Estimates, from a fitted model

For each compound: ML-estimated Debye temperature θ_D [K]; ML-estimated thermal conductivity [W/(cm K)]
Zr1.8Nb1.2Al, 300 0.118
Fe2MnSr2As2O2, 270 0.0286
Sn0.44In0.56Te, 170 0.0057
NbHfTb, 190 0.125
CuScSr3O6 (R-3c), 430 0.0176
Fe0.8Re0.2, 420 0.176
Li0.27TaAg0.03S2, 250 0.0258
BiSc2, 260 0.081
Ba2DySO6 (C2/m), 390 0.0206
Se2Rh3As, 270 0.0405
Bi2Rh3.5S1.85Te0.15 (C2/m), 200 0.0315
LaP2Ir2, 300 0.113
Re3Ge5.89Ga1.11, 420 0.119
BaP4S7, 220 0.0122
ZrScRu, 290 0.176
Ce0.8736Fe4La0.0364Sb11.97 (Im-3), 300 0.0198
Eu4H12Pd3, 300 0.098
CaO3P, 480 0.0329
GdSi2Cu3 (P6/mmm), 370 0.227
Mg2(BO3)(OH)·H2O, 630 0.0422
Zr0.93Se1.94S0.06, 220 0.052
BaNi2Sb2, 210 0.153
Cr0.8Mn0.2, 550 0.168
Pd4La11Ge9, 240 0.0131
Nb2Ti4O, 380 0.060
Sc2InCa, 290 0.201
Pt2Hg2S7, 200 0.0486
Te7Cr3, 190 0.0355
Cu5O3, 210 0.0470
PdGeCu2, 270 0.316
Pt0.92Ru0.08, 240 0.401
Cd3ZnN, 230 0.083